Rough figures, taken from calculations and perturbed at random

compound	system	theory	remark	result
monoclinic HfO2	first-neighbour pair formed by S occupying one O site and N at a site normally held by O	approximate HSE06	a level of N_O–S_O may be missing	binding energy of the +1 complex 1.93 eV
α-quartz SiO2	magnesium substituting for silicon beside an As_Si substitution	approximate HSE06	As_Si–Mg_Si(-3) has rearranged away from the named sites; the host may rearrange around As_Si–Mg_Si(-3); As_Si–Mg_Si(-3) may not be converged	thermodynamic charge transition level (-1/-3) from the valence band 6.93 eV